Surrogate-model predictions

| crystal | theory | W_sep [J/m^2] |
|---|---|---|
| Pm-3m LaPb3(110) on Fm-3m Co2MnSn(100) | ML-predicted r2SCAN+rVV10 | 2.47 |